Estimated by a model fitted to DFT

When Ba2ZnAs2(010) [Ibam] covered by YOF(0001) [R-3m] is calculated with surrogate r2SCAN+rVV10, the W_sep is 0.35 J m⁻². We ran surrogate r2SCAN+rVV10 on MnPd(101) [P4/mmm] covered by Cr3C(011) [Pnma] and found that its W_sep is 4.15 J m⁻². We ran surrogate r2SCAN+rVV10 on ThCl4(101) [I41/amd] covered by Sn(101) [I41/amd] (remark: this method failed a lab check: work of separation) and found that its W_sep is 0.22 J m⁻². We ran surrogate r2SCAN+rVV10 on MoS2(0001) [R3m] covered by ZrSe2(0001) [P-3m1] and found that its W_sep is 0.29 J m⁻². When K(110)/LiTaO3(11−20) (lithium niobate type) is calculated with surrogate r2SCAN+rVV10 (remark: this method failed a lab check: a work of adhesion's change between two substrates), the W_sep is 0.91 J m⁻². We ran surrogate r2SCAN+rVV10 on Pnma TiB(001) on Fm-3m SrTe(100) (remark: this method failed a lab check: work of separation) and found that its W_sep is 1.2 J m⁻². When I4/mcm Co2B(101) on P6/mmm YCo5(10-10) is calculated with surrogate r2SCAN+rVV10, the W_sep is 3.77 J m⁻². When As(0001) [R-3m] covered by MnAl(201) [P4/mmm] is calculated with surrogate r2SCAN+rVV10, the W_sep is 1.39 J m⁻². When MgCu2(110) [Fd-3m] covered by In(001) [I4/mmm] is calculated with surrogate r2SCAN+rVV10, the W_sep is 2.22 J m⁻². We ran surrogate r2SCAN+rVV10 on NbPd3(001) [I4/mmm] covered by Mo2N(001) [I41/amd] and found that its W_sep is 4.34 J m⁻². We ran surrogate r2SCAN+rVV10 on ZrGe(110) [Pnma] covered by CuAu3(100) [Pm-3m] and found that its W_sep is 2.66 J m⁻². We ran surrogate r2SCAN+rVV10 on AlAs(100) [F-43m] covered by Y3Ge5(001) [Fdd2] (remark: this method failed a lab check: work of separation) and found that its W_sep is 2.03 J m⁻².